Calculated results with some random noise added

Compound	Case	Theory	Remark	Result
α-quartz SiO2	vacant Si site beside a Sn_Si substitution	approximate HSE06	Sn_Si–v_Si(-4) may not be converged; Sn_Si–v_Si can rearrange into a lower defect; v_Si(-4) may not be converged	binding energy (attraction positive) for Sn_Si(0) + v_Si(-4) → Sn_Si–v_Si(-4) 2.13 eV
hexagonal La2O3	complex of an interstitial H atom and the H interstitial at nearest-neighbour separation	approximate HSE06	-	neutral complex dissociation energy 3.62 eV